Estimates, from a fitted model

For each compound: ML-estimated energy gap [eV]; ML-estimated bulk modulus [GPa]; ML-estimated modulus of rigidity [GPa]
Tl5In2Ga2As5S16 = 1.98 24.4 13
CdF$_7$InK$_2$ = 6.28 46.5 20
Ag$_9$Rb$_3$S$_{16}$Sb$_4$ = 1.98 28.2 11
Sm$_{0.02}$Mg$_{2.98}$Sb$_2$ = 0.81 38.6 16
Ca2GaHO3 = 4.38 73 41
PbSbO$_2$Br$_{0.06}$I$_{0.94}$ [I4/mmm, #139] = 2.50 39.1 20
CuO$_3$Pb [Pmma, #51] = 1.82 45.4 26
LaV2EuO8 = 3.01 115 43
Al$_{0.01}$Cd$_{0.99}$Sb$_{0.02}$Te$_{0.98}$ = 1.47 41.1 14
BaBrSb$_2$ = 0.87 31.3 16
N$_2$Cs$_8$PtI$_{1.5}$Br$_{4.5}$ = 1.93 14.3 6.4
Na3In3Pb4B4S16 = 2.35 32.0 15
cadmium tin nitride = 0.89 125 55
CuGa$_{0.6}$In$_{0.4}$O$_2$ = 2.20 169 52
BiBrNi$_4$O$_{15}$P$_4$ = 3.78 101 54
CdFFe$_3$O$_9$Si$_2$ = 2.57 143 57
CoP$_3$Zn$_3$ = 0.88 88 52
Na$_2$O$_{10}$Pb$_3$Tb$_2$ = 2.38 116 51
Cs2DyCu2.85K0.15Te4 = 1.39 27.2 16
ClOSe = 3.40 13.7 8
AgAuEuGeS$_4$ = 2.14 45.2 18
Sr0.9Ba0.1O = 5.28 90 54
CsMoO$_6$V = 2.63 37.8 19
Cd$_6$MgSe$_{13}$Zr$_3$ = 1.61 49.5 19